Approximate values from a learned model (not simulated directly):

Crystal & Symmetry & Theory & Result \\
\hline
ZrTi$_{2}$Si$_{4}$Pt$_{2}$O$_{18}$ & Pna2$_{1}$ & ML-hybrid DFT (HSE06) & crystal density 4.8 g cm⁻³ \\
Ba$_{2}$O$_{5}$S & C2/m & ML-GW (G0W0@r2SCAN) & estimated direct gap E$_{g}$^dir 6.0 eV \\